| crystal | space group | case | functional | phonon frequency at which cumulative κ_lat reaches 90% of the total [cm⁻¹] |
|---|---|---|---|---|
| tetragonal sodium orthosilicate | P42/n, No. 86 | 300 K | ML-r2SCAN | 194 |
| tetragonal AgCuTlLiBr4 | I4/mmm, No. 139 | 300 K | ML-r²SCAN+rVV10 | 110 |
| hexagonal AlMnY3S7 | P63, No. 173 | 300 K | ML-r2SCAN | 104 |
| MgCoSn2V3(PO4)6 | P1 | at 300 K | ML-r²SCAN+U | 225 |
| tetragonal Ni4ZrHf2Sb4 | I-42m, No. 121 | 300 K | ML-r2SCAN | 114 |
| hexagonal indium phosphite | P63/m, No. 176 | 300 K | ML-r2SCAN | 117 |
| Ca5Zn3O13 | P63/m | at 300 K | ML-r2SCAN | 180 |
| hexagonal Cr2Cs3F9 | P63/mmc, No. 194 | 300 K | ML-r²SCAN+U+rVV10 | 182 |
| orthorhombic ZnGdKSe3 | Cmcm, No. 63 | 300 K | ML-r²SCAN+rVV10 | 111 |
| Ba2YScO5 | Cmc21 | at 300 K | ML-r2SCAN | 237 |
| monoclinic Au2ZnF8 | P21/c, No. 14 | 300 K | ML-r2SCAN | 113 |
| Fe3TaO7 | C2/m | at 300 K | ML-r²SCAN+U | 192 |
| MnIn2SnO6 | P1 | at 300 K | ML-r²SCAN+U | 132 |
| orthorhombic barium uranate | Pbcm, No. 57 | 300 K | ML-r2SCAN | 397 |
| Tb2Sr(SO4)2(OH)4 | P21/c | at 300 K | ML-r2SCAN | 123 |
| rhombohedral MgPo4P6O24 | R-3, No. 148 | 300 K | ML-r2SCAN | 158 |